Surrogate-model predictions

| crystal | functional | remark | result |
|---|---|---|---|
| orthorhombic V2B3(111)/cubic Ir(111) | surrogate r2SCAN+rVV10 | - | ideal work of separation (W_sep) 4.6 J/m^2 |
| P63/mmc ScTe(10-13) on P63/mmc Re(10-10) | surrogate r2SCAN+rVV10 | - | ideal work of separation (W_sep) 3 J/m^2 |
| Sr(001) on TiSi2(111) (C49 structure) | surrogate r2SCAN+rVV10 | this method has passed no lab check, and failed one on pairs that react | separation work 1.7 J/m^2 |
| CuZn(110) on MoB2(10−14) | surrogate r2SCAN+rVV10 | this method has passed no lab check, and failed one on pairs that react | separation work 2.9 J/m^2 |
| NaCl-type LaBi(100)/rock-salt MgO(100) | surrogate r2SCAN+rVV10 | this method failed a lab check: work of separation | ideal work of separation (W_sep) 0.4 J/m^2 |
| fcc Au(110)/antifluorite Na2O(111) | surrogate r2SCAN+rVV10 | this method failed a lab check: work of separation | ideal work of separation (W_sep) 0.8 J/m^2 |
| cubic Ir(111)/rhombohedral PtTe(0001) | surrogate r2SCAN+rVV10 | - | ideal work of separation (W_sep) 1.9 J/m^2 |
| Fm-3m Au(100) on P63/mmc AuSn(0001) | surrogate r2SCAN+rVV10 | - | ideal work of separation (W_sep) 2 J/m^2 |
| TaN(10-10) (P-6m2)/tetragonal CuAl2(211) | surrogate r2SCAN+rVV10 | - | ideal work of separation (W_sep) 1.8 J/m^2 |
| cubic Laves phase NdPt2(110)/cubic PbTe(110) | surrogate r2SCAN+rVV10 | this method failed a lab check: work of separation | ideal work of separation (W_sep) 1.5 J/m^2 |
| bcc Cs(110)/CaFe2O4-type SrIn2O4(001) | surrogate r2SCAN+rVV10 | this method failed a lab check: work of separation | ideal work of separation (W_sep) 0.7 J/m^2 |
| hexagonal Pr(0001)/hexagonal MoSe2(0001) | surrogate r2SCAN+rVV10 | this method failed a lab check: work of separation | ideal work of separation (W_sep) 1.3 J/m^2 |
| orthorhombic ZrGeTe4(010)/cubic KCl(110) | surrogate r2SCAN+rVV10 | - | ideal work of separation (W_sep) 0.2 J/m^2 |
| orthorhombic RuB2(110)/tetragonal Si3Ge(112) [diamond structure (110)] | surrogate r2SCAN+rVV10 | this method failed a lab check: work of separation | ideal work of separation (W_sep) 3.1 J/m^2 |
| hexagonal Pt2B(0001)/tetragonal NbPd3(001) | surrogate r2SCAN+rVV10 | - | ideal work of separation (W_sep) 4.6 J/m^2 |
| C2/m Nb2Se(001) on R-3m Y2C(10-14) | surrogate r2SCAN+rVV10 | - | ideal work of separation (W_sep) 1.7 J/m^2 |